According to ML-r²SCAN+D3, a-Ge20As22Te37Se21 (remark: a learned potential made the glass) has an estimated bandgap without tail states of 1.16 eV.
At the ML-r²SCAN+rVV10 with HSE06 band edges level, an orthorhombic BaPd(010) contact on tetragonal KrF2(112) (remark: this method failed a lab check) shows an n-type SBH of 0.58 eV.
According to ML-r²SCAN+rVV10, a-(SiO2)0.82(TeO2)0.18 (remark: a learned potential made the glass) has an energy of formation of -2.63 eV atom⁻¹.
According to ML-r2SCAN, a-(SiO2)0.525(MgO)0.465(Y2O3)0.01 (remark: a learned potential made the glass) has a ΔE_f of -2.95 eV atom⁻¹.